| formula | symmetry | functional | effective mass of electrons [m₀] |
|---|---|---|---|
| BiAlCaO₄ | Pnma | ML-HSE06 with spin-orbit coupling where it matters, over all directions | 0.7 |
| BaScBiTe4 | P21/m | ML-r²SCAN | 0.6 |
| Sn₄Ag₃MgP₃SO₁₂ | C2/m | ML-r2SCAN+rVV10 | 0.6 |
| ZrLu₄GeSe₅S₄ | C2/m | ML-r2SCAN+rVV10 | 0.6 |